# Approximate values from a learned model for materials that may not exist (not simulated directly)

ML-DFT (r2SCAN) gives Sb at infinite dilution in Sn [I41/amd, no. 141] a solution energy E_sol (elemental solute reference) of 0.15 eV.
ML-DFT (r2SCAN) gives Cs5Th4Ir12Si8B4 [Cmmm] a predicted bandgap energy of 0.00 eV.
ML-DD-RSH-CAM gives F vacancy in CaGeF6 [R-3m] (remark: further charges may be stable) a (−/0) defect level above the top of the valence band of 9.03 eV.
ML-DFT (r2SCAN) predicts that a-SiO2/(Na,W)O_x/a-HfO2 (Na:W = 50:50 in the interlayer) (remark: a learned potential made the glass; this method failed a lab check; the HfO2 is largely crystalline) has a threshold voltage shift ΔV_th of -1.008 V.
ML-DFT (r2SCAN) gives Al7LaN8 [Cm, no. 8] an average linear thermal expansion coefficient at 300 K of 3.9 10⁻⁶/K.
ML-DFT (r2SCAN) gives K3NaFe2O8 [C2/c, no. 15] (remark: without LO-TO splitting) a top zone-centre optical mode of 914 1/cm.
ML-DFT (r2SCAN) predicts that a-SiO2/(Ga,Eu)O_x/a-HfO2 (Ga:Eu = 75:25 in the interlayer) (remark: a learned potential made the glass; this method failed a lab check; the HfO2 is largely crystalline) has a threshold voltage shift ΔV_th of -0.046 V.
ML-r2SCAN+rVV10 predicts that amorphous Si37Al37Ge26 oxide (remark: a learned potential made the glass) has a volumetric mass density of 2.93 g/cm^3.